Surrogate-model predictions

{"formula": "PrPt2(100) grown on LiCl(100)", "xc": "ML-predicted r²SCAN+rVV10", "remark": "this method failed a lab check: work of separation", "interfacial work of separation [J m-2]": 0.58}
{"formula": "TiC(100) grown on cubic HfO2(111)", "xc": "ML-predicted r²SCAN+rVV10", "remark": "this method failed a lab check: work of separation", "interfacial work of separation [J m-2]": 1.14}